ML-HSE06 with spin–orbit coupling gives In0.0625Al0.9375As0.4375P0.5625/Si0.03125Ge0.96875 on ZnSe(001) (remark: this method failed a lab check) a valence band offset ΔEv (positive if lower in Si0.03125Ge0.96875) of -1.38 eV. ML-r2SCAN+rVV10 gives BiIn2Se4 (I4/m) an effective mass of holes of 1.94 m_0. ML-r2SCAN gives C5H3N2S2 (P21) a ΔEf of 0.17 eV per atom. ML-r2SCAN gives Zn7CaO8 (C2/m) a direction-averaged coefficient of linear thermal expansion (CLTE) at 300 K of 6.0 ×10⁻⁶ K⁻¹. ML-r2SCAN gives amorphous potassium titanium oxide (Ti/(K+Ti) = 0.11) (remark: a learned potential made the glass) an ε(0) of 10.5. ML-r2SCAN gives Ta4BSe5 (C2/m) a bulk modulus B of 78 GPa. ML-r2SCAN predicts that BaMgSc3Pt (P3m1) has a bulk modulus B of 38.4 GPa. ML-r2SCAN+rVV10 with HSE06 band edges predicts that tetragonal AgIn5Se8 (001) grown on cubic Si (110), lattice match 2 has a valence band offset ΔEv (positive if lower in Si) of -0.08 eV. ML-r2SCAN gives the (100) face of Tl3La (Pm-3m) a γ_surf of 0.72 J m-2. ML-r2SCAN gives ordered Hg0.5Cd0.5SiAs2 (I-4) a shear modulus μ of 35.1 GPa. ML-r2SCAN gives the (10-10) face of Ga2Y3Li (P-3m1) an E_vac − EF of 3.00 eV. an ML model of the study of a defect (r2SCAN+rVV10, against HSE06's band edges) gives substitutional Sb on the Cl site in W3HfCl10 (C2/m) (remark: further charges may be stable) a formation energy of the defect with the Fermi level at mid-gap, under growth conditions that favour it of 1.98 eV. ML-HSE06 predicts that Ga3CoNa4O8 (R-3m) has an estimated electronic band gap of 4.46 eV. ML-GW (G0W0@r2SCAN) predicts that ErY3Rb3KTe8 (R-3m) (remark: 4f levels left out) has an estimated electronic band gap of 2.57 eV. ML-r2SCAN+U and HSE06 predicts that ordered Sr0.5Ca0.5CuO2 (P4/mmm) has a static k value of 13.9. ML-r2SCAN predicts that Al5CoFe4 (R-3m) (remark: without LO-TO splitting) has a highest optical phonon frequency at Γ of 389 cm⁻¹. ML-r2SCAN gives Si2WS3O4 (P1) an electronic contribution to the dielectric constant from r2SCAN of 4.16. ML-r2SCAN with HSE06 band edges gives Pt5Ga3 deposited on SiGe (100) (remark: this method failed a lab check) an electron injection barrier of 0.82 eV. an ML model of the study of adsorption in HSE06 (starting from r2SCAN+rVV10's structures) gives the (001) face of AlGaZn (Pmmn) an adsorption energy E_ads of O at the HSE06 level of -0.08 eV. ML-r2SCAN predicts that amorphous Si45Ti38Y17 oxynitride with 29% N (remark: a learned potential made the glass) has an energy of formation of -2.53 eV per atom. ML-r2SCAN+rVV10 with HSE06 band edges gives the interface between Os (0001) and LaOBr (001) (matlockite structure) an electron injection barrier of 1.73 eV. ML-r2SCAN predicts that Ga2AlTi6C2N2 (Pm-3m) has a shear modulus μ of 132 GPa. ML-r2SCAN+rVV10 with HSE06 band edges gives tetragonal LuPO4 (110) grown on tetragonal TeO2 (110) a valence band offset ΔEv (positive if lower in TeO2) of -1.68 eV. ML-r2SCAN+rVV10 with HSE06 band edges predicts that monolayer ZrS3 on TiN(100) (remark: this method failed a lab check) has an electron injection barrier of 0.15 eV.